ML-hybrid DFT (HSE06) gives C$_{6}$H$_{12}$CaO$_{14}$As$_{2}$ [P$\bar{1}$] a refractive index n of 1.59.